Estimates for ideal, clean interfaces

formula & functional & remark & ideal work of separation [J/m²] \\
\hline
Fm-3m CdF2(110) on Pca21 Bi2MoO6(120) & estimated r2SCAN+rVV10 & - & 1.03 \\
YCu5 (0001) (P6/mmm)/yttrium fluoride (010) (Pnma) stack & estimated r2SCAN+rVV10 & this method failed a lab check: work of separation & 0.73 \\
chromium aluminum carbide (0001) (P63/mmc)/sodium chloride (100) (Fm-3m) stack & estimated r2SCAN+rVV10 & this method failed a lab check: work of separation & 0.35 \\
Pt3Te4 (0001) (R-3m)/Mo3Ge (111) (Pm-3n) stack & estimated r2SCAN+rVV10 & - & 2.33 \\
magnesium diboride (10-11) (P6/mmm)/barium germanate (001) (P212121) stack & estimated r2SCAN+rVV10 & this method failed a lab check: work of separation & 0.98 \\
Ca3AsN (100) (Pnma)/potassium zinc fluoride (110) (Pm-3m) stack & estimated r2SCAN+rVV10 & - & 0.68 \\
molybdenum dioxide (10-1) (P21/c)/CaAg (111) (Cmcm) stack & estimated r2SCAN+rVV10 & - & 1.97 \\
AuSn (10-10) (P63/mmc)/TbMg (100) (Pm-3m) stack & estimated r2SCAN+rVV10 & - & 2.7 \\
Pm-3m AuZn(100) on P21/c As2S3(010) & estimated r2SCAN+rVV10 & this method failed a lab check: work of separation & 0.74 \\
TiW (100) (Fd-3m) [bcc (100)]/pentavanadium trisilicide (110) (I4/mcm) stack & estimated r2SCAN+rVV10 & - & 5.22 \\
ruthenium diboride (001) (Pmmn)/tin (110) (I41/amd) stack & estimated r2SCAN+rVV10 & - & 2.8 \\
boron nitride (0001) (P63/mmc)/BiCuS2 (001) (Pnma) stack & estimated r2SCAN+rVV10 & - & 0.32 \\
Fm-3m CaO(100) on R-3 Ba2BiSbO6(10-14) & estimated r2SCAN+rVV10 & - & 0.86 \\
Cc Cu2SiS3(010) on P63/mmc GaS(0001) & estimated r2SCAN+rVV10 & - & 0.21 \\
Pd3Sn (110) (Pm-3m)/Ti2AlC (0001) (P63/mmc) stack & estimated r2SCAN+rVV10 & - & 4.38 \\
tantalum dioxide (100) (P42/mnm)/nickel disilicide (111) (Fm-3m) stack & estimated r2SCAN+rVV10 & - & 1.03 \\